# A fitted model's guesses for known or invented materials (not simulated directly)

When TaNpTe5 (Cmcm) is calculated with ML-r²SCAN+rVV10, the vibrational free energy F_vib at T = 600 K is -223 meV per atom.